Within ML-r2SCAN meta-GGA, the Bi/AlGaAs2(110) metal-semiconductor junction is found to have a specific interfacial energy of 0.7 J/m^2.
Eu on ZnTe(001) was studied in ML-r2SCAN meta-GGA, where its specific interfacial energy equals -4.1 J/m^2.
the PtGe2/AlN(000-1) metal-semiconductor junction was studied in ML-r2SCAN meta-GGA, where its specific interfacial energy equals 1.8 J/m^2.
the V3Pd/GaAs(110) metal-semiconductor junction was studied in ML-r2SCAN meta-GGA, where its specific interfacial energy equals 0.7 J/m^2.
the ScRh/AlAs(110) metal-semiconductor junction was studied in ML-r2SCAN meta-GGA, where its specific interfacial energy equals 0.6 J/m^2.
Within ML-r2SCAN meta-GGA, the Zr2Rh/GaP(001) metal-semiconductor junction is found to have a specific interfacial energy of -0.6 J/m^2.
the YSb/GaN(000-1) metal-semiconductor junction was studied in ML-r2SCAN meta-GGA, where its specific interfacial energy equals 0.8 J/m^2.
Zr2Rh on InAs(110) was studied in ML-r2SCAN meta-GGA, where its specific interfacial energy equals -0.4 J/m^2.